compound, space group, system, functional, remark, (+/0) thermodynamic transition level above the valence band edge [eV]
tetragonal lanthanum copper oxysulfide (LaCuOS), "P4/nmm, #129", La on the Cu site, ML-DFT-HSE06, further charges may be stable, 1.96
MgSiP2, P21/c, Si vacancy, ML-DFT-HSE06, further charges may be stable, 0.76
rhombohedral ordered CdSe₀.₂S₀.₈, "R3m, #160", F substituting for S, ML-DFT-HSE06, further charges may be stable, 1.69
triclinic KLi₄TaTe₅, "P-1, #2", Pt substituting for Li, ML-DD-RSH-CAM, further charges may be stable, 1.20
monoclinic Ca₅GeP₂, "C2, #5", Se substituting for P, ML-r2SCAN+rVV10 with HSE06 band edges, further charges may be stable, 0.90
tetragonal calcium molybdenum oxide (CaMoO₄), "P4/nbm, #125", O self-interstitial, ML-r2SCAN with HSE06 band edges, further charges may be stable, 1.31
Ba4AgAuO6, Cmcm, Sb on O's site, ML-DFT-HSE06, further charges may be stable, 1.34
hexagonal AsCa₂H₃O₆, "P-62m, #189", Y substituting for Ca, ML-DFT-HSE06, further charges may be stable, 5.22
tetragonal ordered GaSb₀.₅P₀.₅, "I-42d, #122", Sb on the Ga site, ML-r2SCAN+rVV10 with HSE06 band edges, further charges may be stable, 0.88
SrCl2, Pnma, La on Sr's site, ML-r2SCAN with HSE06 band edges, further charges may be stable, 5.94
Sc4Zn3Cd2In6Te15Se5, P-1, interstitial Zn, ML-r2SCAN with HSE06 band edges, further charges may be stable, 1.17
cubic AlLiSi, "F-43m, #216", Al on the Li site, ML-r2SCAN with HSE06 band edges, further charges may be stable, 0.42